Rough figures, taken from calculations and perturbed at random

Task: estimate the approximate HSE06 result for a pair made of a substitutional niobium impurity at the tin site and a substitutional antimony impurity at the tin site (NbSn–SbSn) in rutile stannic oxide (P42/mnm).
Answer: Eb (energy released on pairing) for EF at the VBM -0.2 eV

Task: estimate the approximate HSE06 result for a pair made of a substitutional sulfur impurity at the oxygen site and a substitutional tin impurity at the silicon site (SO–SnSi) in quartz (silicon dioxide) (P3221) (remark: S_O–Sn_Si(+3) may not be converged; S_O(+2) may not be converged; the host may rearrange around S_O(+2)).
Answer: Eb (energy released on pairing) for S_{O}²⁺ + Sn_{Si}⁰ + h⁺ → (S_{O}–Sn_{Si})³⁺ 2.38 eV

Q: What does approximate r²SCAN give for iron interstitial migration in diamond-cubic carbon (Fd-3m) (neutral, unpaired electrons: 2)?
A: The 3D migration barrier is 1.49 eV.

Task: estimate the approximate HSE06 result for B on Si's site next to N on O's site in HfSiO4 (I41/amd) (remark: B_Si–N_O(+1) has rearranged away from the named sites).
Answer: (1+/1−) CTL below the CBM 4.67 eV

Q: What does approximate HSE06 give for a pair made of a substitutional carbon impurity at the oxygen site and hydrogen in an interstitial position (C_{O}–H_{i}) in ferroelectric orthorhombic hafnium dioxide?
A: The Eb (energy released on pairing) for C_{O}²⁻ + H_{i}¹⁻ → (C_{O}–H_{i})³⁻ is -0.02 eV.

Q: What does approximate HSE06 give for a pair made of fluorine in an interstitial position and hydrogen in an interstitial position (F_{i}–H_{i}) in monoclinic zirconium oxide (remark: F_i–H_i can rearrange into a lower defect; the host may rearrange around F_i(0); F_i can rearrange into a lower defect)?
A: The Eb (energy released on pairing) for F_{i}⁰ + H_{i}¹⁺ → (F_{i}–H_{i})¹⁺ is 0.55 eV.

Task: estimate the approximate HSE06 result for a pair made of substitutional tin and carbon in an interstitial position (Sn_{Si}–C_{i}) in elemental silicon (Si).
Answer: (0/1−) CTL below the CBM 0.25 eV

Task: estimate the approximate HSE06 result for a pair made of a substitutional nitrogen impurity at the oxygen site and a substitutional tungsten impurity at the indium site (NO–WIn) in indium gallium zinc oxide (InGaZnO4) (P2/m) (alloy with ordered site occupancy).
Answer: Eb (energy released on pairing) for N_{O}⁰ + W_{In}²⁺ → (N_{O}–W_{In})²⁺ 1.95 eV

Task: estimate the approximate HSE06 result for a pair made of a substitutional silicon impurity at the aluminum site and a substitutional zinc impurity at the aluminum site (SiAl–ZnAl) in corundum (aluminium oxide).
Answer: Eb (energy released on pairing) for Si_{Al}¹⁺ + Zn_{Al}¹⁺ → (Si_{Al}–Zn_{Al})²⁺ 0.02 eV

Q: What does approximate HSE06 give for a pair made of a substitutional silicon impurity at the lanthanum site and a substitutional yttrium impurity at the lanthanum site (SiLa–YLa) in A-type lanthanum(III) oxide (remark: Si_La–Y_La(-1) has rearranged away from the named sites; the host may rearrange around Si_La–Y_La(-1))?
A: The (1+/1−) CTL above the VBM is 4.45 eV.

Q: What does approximate HSE06 give for a pair made of a substitutional aluminum impurity at the silicon site and hydrogen in an interstitial position (Al_{Si}–H_{i}) in zircon (ZrSiO4)?
A: The Eb (energy released on pairing) for Al_{Si}⁰ + H_{i}¹⁺ → (Al_{Si}–H_{i})¹⁺ is 0.58 eV.

Task: estimate the approximate HSE06 result for a pair made of a substitutional silicon impurity at the gallium site and hydrogen in an interstitial position (Si_{Ga}–H_{i}) in monoclinic gallia.
Answer: Eb (energy released on pairing) for EF at midgap -0.26 eV

Task: estimate the approximate HSE06 result for an oxygen divacancy (VO–VO) in α-quartz germanium oxide (P3121).
Answer: Eb (energy released on pairing) for V_{O}⁰ + V_{O}⁰ + e⁻ → (V_{O}–V_{O})¹⁻ 0.45 eV

Q: What does approximate HSE06 give for a pair made of a substitutional yttrium impurity at the titanium site and a substitutional yttrium impurity at the titanium site (YTi–YTi) in anatase (titania)?
A: The Eb (energy released on pairing) for Y_{Ti}¹⁻ + Y_{Ti}¹⁻ → (Y_{Ti}–Y_{Ti})²⁻ is -0.31 eV.

Task: estimate the approximate HSE06 result for a pair made of a substitutional beryllium impurity at the silicon site and a substitutional oxygen impurity at the carbon site (BeSi–OC) in 4H-carborundum.
Answer: Eb (energy released on pairing) for EF at midgap 3.67 eV

Task: estimate the approximate HSE06 result for a pair made of a substitutional carbon impurity at the nitrogen site and a nitrogen vacancy (CN–VN) in β-trisilicon tetranitride (P63/m).
Answer: Eb (energy released on pairing) for EF at the VBM -0.94 eV

Task: estimate the approximate HSE06 result for a pair made of a substitutional iron impurity at the gallium site and a substitutional tin impurity at the gallium site (FeGa–SnGa) in gallium(III) nitride (GaN).
Answer: Eb (energy released on pairing) for Fe_{Ga}⁰ + Sn_{Ga}¹⁺ → (Fe_{Ga}–Sn_{Ga})¹⁺ 0.02 eV

Task: estimate the approximate r²SCAN result for La migration by the interstitial mechanism in ZnTe (F-43m) (zinc-blende, charge +3) (remark: The r2SCAN search in the smaller supercell gave a path whose top lies 0.3 eV above this path's highest saddle in that same cell).
Answer: 3D migration barrier 0.78 eV

Task: estimate the approximate HSE06 result for a pair made of a substitutional calcium impurity at the aluminum site and a substitutional lithium impurity at the aluminum site (CaAl–LiAl) in aluminium nitride (AlN) (remark: the host may rearrange around Ca_Al–Li_Al(+1)).
Answer: Eb (energy released on pairing) for Ca_{Al}⁰ + Li_{Al}¹⁺ → (Ca_{Al}–Li_{Al})¹⁺ 1.58 eV

Task: estimate the approximate HSE06 result for a vacancy of Ge next to a vacancy of Ge in zinc-blende SiGe (F-43m) (an ordered alloy) (remark: v_Ge–v_Ge(0) can rearrange into a lower defect; v_Ge(0) can rearrange into a lower defect).
Answer: Eb (energy released on pairing) for neutral defects 1.46 eV

Task: estimate the approximate HSE06 result for a pair made of a substitutional nitrogen impurity at the selenium site and a substitutional tantalum impurity at the tungsten site (NSe–TaW) in 2H-tungsten(IV) selenide (P63/mmc).
Answer: Eb (energy released on pairing) for N_{Se}⁰ + Ta_{W}¹⁻ + h⁺ → (N_{Se}–Ta_{W})⁰ 0.22 eV

Task: estimate the approximate HSE06 result for Zr on In's site next to Zr on In's site in bixbyite In2O3 (Ia-3).
Answer: Eb (energy released on pairing) for neutral defects -0.65 eV

Q: What does approximate HSE06 give for C on Ge's site next to interstitial F in diamond-cubic Ge (Fd-3m)?
A: The (1+/1−) CTL above the VBM is 0.58 eV.

Task: estimate the approximate r²SCAN result for oxygen interstitial migration in molybdenum (Mo).
Answer: 3D migration barrier 0.4 eV